Estimated by a model fitted to DFT

According to surrogate r²SCAN+rVV10, InGaN2(010) [wurtzite (10-10)] on a Ca2GeO4(100) substrate has an interfacial work of separation of 1.9 J m⁻².